Estimates for ideal, clean interfaces

When MoGe2(001) on AlF3(10-14) is calculated with estimated r2SCAN+rVV10 (remark: this method failed a lab check: work of separation), the work of separation is 0.74 J/m². We ran estimated r2SCAN+rVV10 on Nb2B3(010) on cubic ZnS(110) (remark: this method failed a lab check: work of separation) and found that its work of separation is 2.18 J/m².